Sc12Os5C15 (P-62m) by ML-DFT (r2SCAN) -> modulus of elasticity in shear 108 GPa
Al12In4SiSn6 (C2/m) by ML-DFT (r2SCAN) -> enthalpy of formation 0.14 eV atom⁻¹
W(110)–single-layer α-In2Se3 (octahedral In down) interface by ML-r2SCAN+rVV10 with HSE06 band edges (remark: this method failed a lab check) -> Schottky barrier height for electrons 0.22 eV
CaY2Sb2Te (I4/mmm) by ML-r2SCAN+rVV10 -> Drude plasma energy ħΩ_p 1.80 eV
Sc3AlN4 (Pmn21) by ML-r2SCANh (remark: without LO-TO splitting) -> ω_max(Γ) 741 cm⁻¹
FrMgP (P4/nmm) by ML-r2SCAN+rVV10 -> average electron effective mass 0.263 m_e
BaV2F12 (P31) by ML-r2SCAN+U+rVV10 -> modulus of elasticity in shear 9.6 GPa
amorphous Ge11Zr15Si13Te61 by ML-r2SCAN+rVV10 (remark: a learned potential made the glass) -> Young's modulus 24.0 GPa
CaTiFe4Ge2(001) surface (P4/mmm) by ML-DFT (r2SCAN) -> surface energy σ 0.85 J m⁻²
Li8SnGePd2O12 (C2) by ML-r2SCAN0 -> enthalpy of formation -1.79 eV atom⁻¹
Hf4SiC2(001) surface (Cmcm) by ML-DFT (r2SCAN) -> surface energy σ 2.20 J m⁻²
La2InRuO6 (P3m1) by ML-DFT (r2SCAN) -> enthalpy of formation -2.56 eV atom⁻¹